Predictions of a model fitted to DFT for known or invented materials (not simulated directly):

[ML-r2SCAN with HSE06 band edges] CaTe2O5 (P21/c, #14), nitrogen dopant on an oxygen site (remark: further charges may be stable): transition level above valence band (+1/0) = 1.4 eV